Task: estimate the ML-r2SCAN meta-GGA result for glassy Zn0.53In0.31W0.16Ox (remark: a learned potential made the glass).
Answer: static dielectric constant 15.8

Task: estimate the ML-r2SCAN meta-GGA result for tetragonal Pt3NiLa2As4 (#115).
Answer: B_0 131 GPa

Task: estimate the ML-r2SCAN+rVV10 with HSE06 band edges result for MgI2 (0001) (P-3m1) deposited on CaWO4 (001) (I41/a).
Answer: valence band offset E_v(film) − E_v(substrate) 1.78 eV

Task: estimate the ML-HSE06 hybrid DFT result for glassy Te0.43As0.32Si0.1Se0.09Sb0.06 (remark: a learned potential made the glass).
Answer: predicted band gap excluding tail states 1.57 eV

Q: What does ML-r2SCAN with HSE06's shift give for glassy Hf0.54Ge0.24Y0.22Ox (remark: a learned potential made the glass; this method failed a lab check)?
A: The predicted optical band gap (Tauc) is 5.32 eV.

Q: What does ML-DFT (PBEsol) give for hexagonal W50Re9Cs (#189)?
A: The B_0 is 260 GPa.

Task: estimate the ML-r2SCAN+U and HSE06 result for CaVSiO4F (C2/c).
Answer: static relative permittivity 11.7

Q: What does ML-RPBE give for the (113) surface of AgInGaBi (P4mm)?
A: The ΔE_ads(COOH) at the RPBE level is 0.11 eV.

Task: estimate the ML-r2SCAN meta-GGA result for Ce2US6 (Immm).
Answer: modulus of elasticity in shear 37.9 GPa

Task: estimate the ML-r2SCAN meta-GGA result for crystalline HfCrN2 on amorphous ZrO2 with 7 O/nm² between them (remark: a learned potential made the glass).
Answer: unrelaxed W_sep 4.32 J/m2

Q: What does ML-r2SCAN meta-GGA give for the (100) surface of Sr2TaC (C2/m)?
A: The electron work function is 2.92 eV.

Task: estimate the ML-r2SCAN meta-GGA result for a Mn3Ba gate on amorphous ZrO2 (remark: a learned potential made the glass; this method failed a lab check).
Answer: effective work function 3.55 eV